Source of all values: a machine-learned model estimating the named method's output, not calculations or measurements. Some random noise has been added.

Estimated hybrid DFT (HSE06) | the titanium-molybdenum pair (Ti(Hf)–Moᵢ) in hafnium silicate (HfSiO₄) (I4₁/amd) | binding energy (positive if they attract) (between neutral defects) | about 2.0 eV
Within the estimated hybrid DFT (HSE06) approximation, the association energy (energy released on pairing, with all species neutral) for the As_Mo substitutional defect and palladium occupying one Te site side by side in single-layer MoTe2 takes the value 1.6 eV.
As for the (F_i–Ni_Cd) defect complex in cadmium telluride, the binding energy (positive if they attract) (between neutral defects) with estimated hybrid DFT (HSE06) comes out at 1.53 eV.
Density functional theory with estimated hybrid DFT (HSE06) puts the E_b for neutral defects (energy cost of separating the pair) for the magnesium-hydrogen pair (Mg(In)–H(i)) in InGaZnO4 (P2/m, alloy in an ordered configuration) at 3.0 eV.
The estimated hybrid DFT (HSE06) result for the E$_{b}$ for neutral defects (energy released on pairing) of substitutional Ag on the B site paired with substitutional H on the As site in zinc-blende BAs is 2.8 eV.
Entry for a Sn atom occupying a La lattice site adjacent to an As atom occupying an O lattice site (Sn(La)–As(O)) in hexagonal La2O3 (P-3m1): estimated hybrid DFT (HSE06) association energy (neutral pair from neutral constituents, energy released on pairing) = about 4.04 eV.
Within the estimated hybrid DFT (HSE06) approximation, the E_bind for neutral defects (> 0 is attractive) for the silicon-manganese pair (Si_Sr–Mn_Ti) in antiferrodistortive TiSrO3 takes the value 2.90 eV.
Q: What is the estimated hybrid DFT (HSE06) binding energy Eb (isolated defects minus complex) for neutral pair from neutral constituents for a cobalt interstitial defect paired with a nickel interstitial defect (Co_i–Ni_i) in tetragonal ZrSiO4 (zirconium orthosilicate) (I4_1/amd, no. 141)? A: 1.6 eV.
Our estimated hybrid DFT (HSE06) estimate of the pair binding energy (neutral defects, positive means attraction) for the Cu_Sn-N_i complex in α-tin(II) oxide is 0.6 eV.
For the H-H pair (H_i–H_O) in rutile germanium oxide, the E_b (neutral pair from neutral constituents, positive = bound) at the estimated hybrid DFT (HSE06) level of theory is 1.3 eV.
For the W-Zr pair (W_i–Zr_i) in AlN, we find the estimated hybrid DFT (HSE06) complex binding energy (neutral defects, > 0 is attractive) to be 2.13 eV.
Here the association energy (positive = bound) for neutral defects for Ti_i-Ti_i in C-type scandium oxide is given by estimated hybrid DFT (HSE06) as 0.30 eV.
The estimated hybrid DFT (HSE06) value of the association energy (neutral defects, energy cost of separating the pair) for a vacancy of C next to Br on C's site in 4H-SiC (P63mc) is 3.5 eV.
What does estimated hybrid DFT (HSE06) give for the neutral binding energy (referenced to the two isolated neutral defects, positive if pairing is favoured) of the first-neighbour pair formed by the tantalum-on-W substitution and an extra chromium atom on the monolayer in single-layer WSe2? 2.3 eV.
Result for the Ag interstitial neighboring the Li interstitial (Ag_i–Li_i) in sinoite (Si2N2O), estimated hybrid DFT (HSE06) level, complex binding energy (neutral pair from neutral constituents, positive means attraction): about 1.5 eV.
Note on a vacancy of In next to Zr on Ga's site in CuAu-I ordered InGaAs2 (P-4m2, an ordered alloy): binding energy E_b for neutral pair from neutral constituents (energy cost of separating the pair) with estimated hybrid DFT (HSE06) is 1.2 eV.
In estimated hybrid DFT (HSE06), the neutral-pair binding energy (positive when the pair is more stable than its separate neutral parts) associated with an extra chromium atom on the monolayer and a single fluorine atom replacing Mo side by side in single-layer MoTe2 is 2.7 eV.
In the case of the Ti_i-Cl_O associate in anatase TiO2 (I4_1/amd, no. 141), the Eb (positive = bound) for neutral defects from estimated hybrid DFT (HSE06) is -0.8 eV.
